Estimates, from a fitted model

For each compound: ML-estimated lattice constant a [Å]; ML-estimated bulk modulus B [GPa]; ML-estimated coefficient of thermal conductivity [W/(m K)]
Ag3(SO4)F [P-43m] is 5.774, 62, 1.09
Rb0.95K0.05CoCl3 [P63/mmc] is 7.47, 21, 1.03
ZnCuNiAs2 [P-3m1] is 3.967, 90, 18.9
NaNi2BO3F2 [R32] is 6.213, 100, 4.16
ErSbPt [I4/mmm] is 6.44, 120, 3.07
AlRuPO [P4/nmm] is 3.628, 150, 14.0
InSi2Br5 [I4/mcm] is 9.81, 12, 0.83
RbSnI2Br [Pm-3m] is 5.801, 17, 0.50
KGdO [P-62m] is 5.122, 43, 2.16
CaSc2Si2 [I4/mmm] is 5.719, 71, 7.7
Mn3Cu0.75Pd0.25N0.92 [Pm-3m] is 3.916, 130, 9.9
SmMgAsS [R-3m] is 4.171, 65, 2.97
LuBe13 [Fm-3c] is 9.40, 120, 58
BaIn2Sn2 [I4/mmm] is 4.849, 38, 18.5
Ta0.335Nb0.335Hf0.11Zr0.088Te0.022Ti0.11 [Im-3m] is 3.856, 140, 12.0
Er2NiBi2 [P63/mmc] is 5.495, 68, 1.71
Al2Sc3 [I4/mcm] is 8.65, 79, 5.1
Zr5AlIn3 [P63/mcm] is 9.02, 100, 9.4
Ca(AlF)2 [P-3m1] is 4.019, 64, 10.7
Bi0.98Rh0.02 [P63/mmc] is 4.699, 36, 8.3
Ba2GdO3F [P4/nmm] is 4.324, 80, 1.43
SrPtPd3 [I4mm] is 4.621, 130, 40.4
NbNiSb [P63/mmc] is 5.621, 140, 6.5
NiCd3 [P63/mmc] is 5.161, 90, 64
Mg2LiFeN2 [P42/mnm] is 4.576, 100, 5.5
NdRuGe [P4/nmm] is 4.217, 80, 11.5
Ba0.85La0.15FeO3 [Pm-3m] is 4.061, 140, 4.64
Br6LaLi3 [R-3] is 8.56, 22, 0.72
La2CCl2 [P-3m1] is 3.981, 37, 2.40
Fe0.3Cu0.7Ni [Fm-3m] is 3.705, 160, 104
Fe3Si0.71P0.29 [Fm-3m] is 7.35, 160, 9.5
NdInPt2 [Fm-3m] is 5.294, 110, 21.0